Approximate values from a learned model for real and hypothetical materials (not simulated directly)

ML-DFT (r2SCAN) gives ZnIn2GaSn2 (Ibam) a plasma frequency ω_p of 6.31 eV.
ML-DFT (r2SCAN) predicts that YMg₁₄Zr (Pm) has a plasma frequency ω_p of 3.32 eV.
ML-DFT (r2SCAN) gives Al₂Ag₄Zn₃ (Fmmm) a plasma frequency ω_p of 7.05 eV.
ML-DFT (r2SCAN) gives SrCaZn5Si3 (P4mm) a plasma frequency ω_p of 3.80 eV.
ML-DFT (r2SCAN) predicts that La₆YIn₅ (Cmmm) has a plasma frequency ω_p of 2.31 eV.
ML-DFT (r2SCAN) gives Ag₆Au₂Sb (Immm) a plasma frequency ω_p of 5.56 eV.
ML-DFT (r2SCAN) gives ZrAuZn11 (C2/m) a plasma frequency ω_p of 4.96 eV.
ML-DFT (r2SCAN) predicts that Fe₂Pt₉Cu (P4/mmm) has a plasma frequency ω_p of 4.89 eV.
ML-DFT (r2SCAN) gives HfTaFe2 (Fm-3m) a plasma frequency ω_p of 4.43 eV.
ML-DFT (r2SCAN) gives Cu₂AuBeZn (I4mm) a plasma frequency ω_p of 7.88 eV.
ML-DFT (r2SCAN) predicts that Y₄RhPd₂ (R3̄m) has a plasma frequency ω_p of 3.81 eV.
ML-DFT (r2SCAN) predicts that SmRe₄Si₂ (P4₂/mnm) has a plasma frequency ω_p of 3.16 eV.
ML-DFT (r2SCAN) predicts that Sc₃CoAu (Fmmm) has a plasma frequency ω_p of 2.31 eV.
ML-DFT (r2SCAN) predicts that Ti₈VSi₂ (Pm) has a plasma frequency ω_p of 1.45 eV.
ML-DFT (r2SCAN) gives Ba5Ag5Zn2 (C2/m) a plasma frequency ω_p of 2.58 eV.
ML-DFT (r2SCAN) gives La₃Pt₂Ga₉ (Immm) a plasma frequency ω_p of 3.17 eV.